ML estimates for known or invented materials (not simulated directly).

## Ba₂AuP in #225
ML-r2SCAN meta-GGA results
formation energy: -1.0 eV per atom

## CuLa₈Pd₇Te₈O₄₈(0001) in #149
ML-r2SCAN meta-GGA results
surface energy: 1.0 J/m²

## CuAl₂/AlGaAs₂(001) metal-semiconductor junction
ML-r2SCAN meta-GGA results
interface energy: 0.9 J/m²

## Pm-3m BaZrO3(110) on Cmcm CaPtO3(010)
ML-r2SCAN+rVV10 results
remark: this method failed a lab check
work of separation: 2.0 J/m²

## Cu₃In(BS₃)₂(0001) in #148
ML-r2SCAN meta-GGA results
surface energy: 0.2 J/m²

## HfSbTe in #71
ML-r2SCAN meta-GGA results
resistivity at 300 K: 42 μΩ cm

## carborundum in #160, interstitial Cu atom
an ML model of the study of a defect (r2SCAN, against HSE06's band edges) results
remark: further charges may be stable
defect's formation energy in mid-gap, under the growth that favours it: 4.8 eV

## BaOs/amorphous ZrO₂
ML-r2SCAN meta-GGA results
remark: a learned potential made the glass; this method failed a lab check
effective work function: 3.6 eV

## C₆H₆N₄O₂ in #2
ML-r2SCAN, quasi-harmonic to first order results
mean linear thermal expansion at 300 K by r2SCAN: 20 10⁻⁶/K

## Ca₂La₂MgTi₃O₁₂ in #1
ML-HSE06 hybrid DFT results
predicted band gap: 3.9 eV

## MgTi₅Pt₆(010) in #71
ML-RPBE results
adsorption energy of O by RPBE: -1.9 eV

## Si0.9375Sn0.0625/Si0.59375Ge0.40625 on Si0.25Ge0.75(001)
ML-HSE06+SOC results
remark: this method failed a lab check
hole barrier from the first layer into the second: -0.1 eV